H at an interstitial site (H_{i}) in AgCdAlTe3 (space group Cm, no. 8) (growth conditions giving the lowest defect formation energy) was studied in ML-r2SCAN+rVV10 with HSE06 band edges (remark: further charges may be stable), where its formation energy with Fermi level at valence band top (charge -1) equals 2.06 eV.
Within ML-r2SCAN+rVV10 with HSE06 band edges, a P atom occupying a Ge lattice site (P_{Ge}) in Cu2MgGeTe4 (space group I-42m, no. 121) (growth conditions giving the lowest defect formation energy) (remark: further charges may be stable) is found to have a formation energy with Fermi level at valence band top (charge -1) of 2.40 eV.
Within ML-r2SCAN+rVV10 with HSE06 band edges, a Li atom occupying a Sr lattice site (Li_{Sr}) in SrLaSbTe (space group R3m, no. 160) (growth conditions giving the lowest defect formation energy) (remark: further charges may be stable) is found to have a formation energy with Fermi level at valence band top (charge -1) of 1.38 eV.
Within ML-r2SCAN with HSE06 band edges, a F atom occupying an O lattice site (F_{O}) in Ag4TaNb3O12 (space group R3, no. 146) (growth conditions giving the lowest defect formation energy) (remark: further charges may be stable) is found to have a formation energy with Fermi level at valence band top (charge -1) of 4.84 eV.